Estimated by a model fitted to DFT

{"compound": "Pm-3m SrMg(111) on P63/mmc Ta2GaC(0001)", "method": "ML-estimated r2SCAN+rVV10", "work of separation [J/m²]": 2.51}
{"compound": "face-centered cubic Pb(111)/chalcopyrite CuAlTe₂(103)", "method": "ML-estimated r2SCAN+rVV10", "remark": "this method failed a lab check: work of separation", "work of separation [J/m²]": 0.71}
{"compound": "hexagonal Cd(101̄0)/orthorhombic Ir₃Si₄(100)", "method": "ML-estimated r2SCAN+rVV10", "work of separation [J/m²]": 1.95}
{"compound": "MgCu2-type ScNi₂(111)/hexagonal PtSb(101̄0)", "method": "ML-estimated r2SCAN+rVV10", "work of separation [J/m²]": 2.85}